Estimates, from a fitted model

Columns: ML-estimated band gap [electron volts]; ML-estimated modulus of elasticity [gigapascals]; ML-estimated thermal expansion coefficient α [10⁻⁶/K]; ML-estimated characteristic Debye temperature [K]
CuAl0.9Zn0.1Se2 (I-42d), 2.57 75 8.6 275
KNdO2, 5.07 115 13.8 370
Sr3V4In2O16, 2.72 95 8.8 372
K2AgSb0.71As0.29S4 (Pnn2), 2.15 23.7 27.5 190
BaTe4Cu2Ge, 0.85 45.9 14.0 193
Pd4OS3, 0.94 79 6.7 262
Ba2CdTe5, 1.08 40.5 16.9 163
Mn0.5Zn0.5SiN2, 3.78 252 5.0 693
Sn0.2Ge0.8S2, 3.14 33.4 9.8 231
Sr3Si3ClO8, 6.68 106 12.3 448
K3Ga2As3, 1.20 32.1 26.1 207
PrLu0.8Y0.2Se3, 1.50 78 12.0 228
Cu1.0998Ag0.1222Ga5.187Se7.591 (P-42m), 1.66 65 9.5 258
V3As1.6P0.4O9, 1.11 81 13.9 393
TiSe1.6S0.4, 0.19 58 17.3 242
SrZnSnSe4, 2.13 45.0 13.8 204
Bi0.04CdGaSb0.96Se, 0.89 60 6.5 215
Ag2Al2FSe3, 2.57 53 12.7 212
Fe2MoSO7, 2.27 66 11.7 343
hexagonal Sn0.28V0.72S2 (No. 194), 0.50 62 14.7 289
K3NdGa4Sb10S24, 1.98 36.5 17.3 211
HoCd3Ga6Tl9Te18, 0.97 33.4 14.7 139
AgRu(SO4)2, 2.17 65 11.5 320
Mg0.4Cd3.6Sb2I3, 1.75 29.3 20.1 140
Ba3FeO4I, 2.32 67 14.1 240
K3Cr2P3S11.9O0.1, 1.52 28.0 20.8 231
Sn2SbS1.65Se0.35I3, 1.56 24.8 22.0 146
Pd0.5Pt0.5Se2, 0.69 66 8.8 208
Sr2InWO6, 2.07 156 9.2 405
hexagonal Cd0.75Sr0.25S (No. 186), 2.66 51 7.8 226
LuCs2AgCl6, 5.42 30.0 25.5 167
Na11Mo2Au3O16, 2.42 71 26.4 317